| Crystal | Space group | Functional | Compression modulus [GPa] |
|---|---|---|---|
| Bi4Lu2Mg26O43Th4 | No. 16 | ML-r²SCAN+U | 139 |
| C14H24CuN2O10S4 | No. 2 | ML-r²SCAN+rVV10 | 17 |
| Ge2NiO5 | No. 1 | ML-r²SCAN+U+rVV10 | 90 |
| Sr6Au5Bi | Cmme | ML-DFT-r2SCAN | 40 |
| TlSe3 | C2/m | ML-DFT-r2SCAN | 17 |
| Al3Hf2Zn | No. 166 | ML-DFT-r2SCAN | 129 |
| Ga2Se4Zn | No. 97 | ML-r²SCAN+rVV10 | 47 |
| Bi3SnY4 | No. 123 | ML-DFT-PBEsol | 60 |
| Ca3Fe2Hf3O12 | No. 230 | ML-r²SCAN+U | 122 |
| B4CoMg | No. 55 | ML-DFT-r2SCAN | 206 |
| W8Ni2N7 | P-3m1 | ML-DFT-r2SCAN | 354 |
| Cr12Nb10Ta5 | No. 71 | ML-DFT (LDA) | 235 |
| Hf15S32Ti | No. 1 | ML-DFT-PBEsol | 41 |
| AlFe11In | No. 166 | ML-DFT-r2SCAN | 145 |
| As5Ga3In2S4Si2 | No. 150 | ML-r²SCAN+rVV10 | 42 |
| Al2PdTi3 | No. 65 | ML-DFT-r2SCAN | 131 |